Estimated by a model fitted to DFT

| compound | functional | remark | interfacial work of separation [J m-2] |
|---|---|---|---|
| Pm3̄n Mo₃Ga (111)/Im3̄m Na (111) | ML-r2SCAN+rVV10 | - | 1.48 |
| Pm3̄m LaZn (110)/R3̄ ZnSnF₆ (011̄2) | ML-r2SCAN+rVV10 | this method failed a lab check: work of separation | 3.47 |
| P6₃/mmc Dy (101̄0)/Pm3̄n Nb₃Sn (110) | ML-r2SCAN+rVV10 | - | 3.13 |
| P6₃/mmc Dy (0001)/Fm3̄m Yb (100) | ML-r2SCAN+rVV10 | - | 1.67 |
| C2/m Zn₂V₂O₇ (110)/R3̄c RhF₃ (011̄2) | ML-r2SCAN+rVV10 | - | 1.15 |
| Pnma IrGe(001) on Pca21 ZrO2(100) | ML-r2SCAN+rVV10 | this method failed a lab check: work of separation | 1.09 |
| R3̄c Ga₂O₃ (0001)/F4̄3m GaSb (100) | ML-r2SCAN+rVV10 | - | 1.01 |
| Pca21 HfO2(100) on P4/nmm BaHCl(001) | ML-r2SCAN+rVV10 | - | 0.49 |
| Ga(010) on LiAlO2(100) (γ-LiAlO2 structure) | ML-r2SCAN+rVV10 | this method failed a lab check: a work of adhesion's change between two substrates | 0.35 |
| P6/mmm HfB₂ (101̄1)/P2₁2₁2₁ BaGeO₃ (001) | ML-r2SCAN+rVV10 | this method failed a lab check: work of separation | 1.25 |
| P4/nmm HfSiS (001)/P4/nmm PbClF (001) | ML-r2SCAN+rVV10 | this method failed a lab check: work of separation | 0.26 |
| Pnnm FeAs₂ (101)/P4/nmm PrOI (001) | ML-r2SCAN+rVV10 | - | 0.35 |
| Fm3̄m Al (111)/Pmc2₁ ScAlN₂ (110) [wurtzite (10-10)] | ML-r2SCAN+rVV10 | this method failed a lab check: work of separation | 1.83 |
| Pnma MoGe₂ (001)/P6/mmm YbSi₂ (112̄1) | ML-r2SCAN+rVV10 | - | 2.91 |
| R-3m PtTe(0001) on Fd-3m Si(111) | ML-r2SCAN+rVV10 | this method failed a lab check: work of separation | 1.48 |
| La(111) on HfO2(001) (baddeleyite structure) | ML-r2SCAN+rVV10 | this method failed a lab check: a work of adhesion's change between two substrates | 1.99 |
| Imma BaAg₂ (121)/P4₂/mnm ZnF₂ (101) | ML-r2SCAN+rVV10 | this method failed a lab check: work of separation | 1.31 |
| Pt(001) on BeO(11−20) (wurtzite structure) | ML-r2SCAN+rVV10 | this method failed a lab check: a work of adhesion's change between two substrates | 0.82 |
| Fm3̄m HfB₁₂ (111)/I4/mcm Ta₂Si (112) | ML-r2SCAN+rVV10 | - | 5.58 |
| Cmc2₁ Ag₂GeS₃ (100)/Fddd RuGa₂ (111) | ML-r2SCAN+rVV10 | - | 1.11 |
| Cmcm YGe(010) on P-3m1 Ta2C(01-11) | ML-r2SCAN+rVV10 | - | 3.11 |
| Fm-3m PbS(111) on P-3m1 HfS2(0001) | ML-r2SCAN+rVV10 | - | 0.24 |
| P63/mmc Ho(0001) on P4/mbm V3B2(100) | ML-r2SCAN+rVV10 | - | 3.89 |
| R3̄m B₁₃C₂ (0001)/P3₂21 SiO₂ (101̄0) | ML-r2SCAN+rVV10 | this method failed a lab check: work of separation | 3.92 |